ML estimates for possibly hypothetical materials.

Within ML-HSEsol, Ca2SBr2 (P-3m1) is found to have an ε_s of 7.3.
Within ML-DFT (r2SCAN), La4Zr3O12 (P1) is found to have an ε_s of 27.7.
Within ML-DFT (r2SCAN), FrKGa2Se4O12 (Pmm2) is found to have an ε_s of 8.4.
Within ML-HSEsol, Cd3BeS4 (P-43m) is found to have an ε_s of 8.7.
NbTiKO5 (Pnma) was studied in ML-DFT (r2SCAN), where its ε_s equals 18.9.
Within ML-r2SCAN+U, with HSE06's ε∞, monoclinic WGd2O6 is found to have an ε_s of 18.5.
Within ML-r2SCAN+U and HSE06, cobalt trifluoride (Cmce) is found to have an ε_s of 7.2.
Cs2Li2CuAu3S8 (P63/mmc) was studied in ML-DFT (r2SCAN), where its ε_s equals 8.7.
Within ML-r2SCAN and r2SCAN+rVV10, Au2HgGeSeS3 (Cm) is found to have an ε_s of 13.2.
Within ML-r2SCAN and r2SCAN+rVV10, Cd2HgZnSe4 (I-42m) is found to have an ε_s of 12.7.
strontium selenate (P2/c) was studied in ML-hybrid DFT (HSE06), where its ε_s equals 9.2.
Within ML-r2SCAN+U and HSE06, zinc chromate (Cmcm) is found to have an ε_s of 9.5.
WNb5Ag5O18 (P3) was studied in ML-r2SCANh, where its ε_s equals 47.1.
Within ML-DFT (r2SCAN), K2PbN6H12 (R-3) is found to have an ε_s of 7.0.
Ag3Cd2F7 (I4/mmm) was studied in ML-r2SCAN+U and HSE06, where its ε_s equals 15.4.
CaBaO2 (R-3m) was studied in ML-DFT (r2SCAN), where its ε_s equals 29.3.